# Surrogate-model predictions for materials that may not exist

According to ML-r2SCAN, Sc7 Zr5 in Cm has an estimated bandgap energy of 0.00 eV.

At the ML-r2SCAN level, Co1 Pt3 Rh1 in Pm shows an estimated bandgap energy of 0.00 eV.

According to ML-r2SCAN, a neutral copper vacancy (VCu) in Cu1 Ge1 Hf1 in I4/mmm (Cu-rich) has a formation energy E_f of 1.10 eV.

At the ML-r2SCAN level, a Zr2Si/Ga2AsP(001) Schottky junction shows an interface energy of 0.09 J/m2.

At the ML-r2SCAN level, amorphous Si55La45 oxynitride with 33% N (remark: a learned potential made the glass) shows a formation energy of -2.66 eV/atom.

At the ML-r2SCAN with HSE06 band edges level, a ScSe/AlGaN2(000-1) Schottky junction (remark: this method failed a lab check) shows a Schottky barrier Φn of 1.40 eV.

At the ML-r2SCAN+rVV10 with HSE06 band edges level, chlorine on the sulfur site (ClS) in palladium thiophosphate in P-3m1 (in the growth that favours it most) (remark: further charges may be stable) shows a defect formation energy at mid-gap of 0.85 eV.

At the ML-r2SCAN+rVV10 with HSE06 band edges level, the Ta(110)–SrO(110) interface shows a Schottky barrier Φn of 0.53 eV.